{"formula": "AgC3Te4", "sg": "Pm", "xc": "ML-r2SCAN+rVV10", "imaginary part of the dielectric constant due to interband transitions at 1.25 eV": 5.03}
{"formula": "ScGaAl", "sg": "Pnma", "xc": "ML-r2SCAN meta-GGA", "imaginary part of the dielectric constant due to interband transitions at 1.25 eV": 28.6}
{"formula": "Zr2Zn2Sn", "sg": "P4/m", "xc": "ML-r2SCAN meta-GGA", "imaginary part of the dielectric constant due to interband transitions at 1.25 eV": 28.1}
{"formula": "LaYAu2Sn2", "sg": "P3m1", "xc": "ML-r2SCAN meta-GGA", "imaginary part of the dielectric constant due to interband transitions at 1.25 eV": 22.1}
{"formula": "Zn₂Cr₃Mo₅Rh₃₀", "sg": "I4̄", "xc": "ML-r2SCAN meta-GGA", "imaginary part of the dielectric constant due to interband transitions at 1.25 eV": 69}
{"formula": "V₂CrPtP", "sg": "P4/mmm", "xc": "ML-r2SCAN meta-GGA", "imaginary part of the dielectric constant due to interband transitions at 1.25 eV": 31.4}
{"formula": "AuCuPb2Te4", "sg": "Fmm2", "xc": "ML-r2SCAN+rVV10", "imaginary part of the dielectric constant due to interband transitions at 1.25 eV": 10.9}
{"formula": "Hf₆Sn₂P", "sg": "Cmmm", "xc": "ML-r2SCAN meta-GGA", "imaginary part of the dielectric constant due to interband transitions at 1.25 eV": 28.5}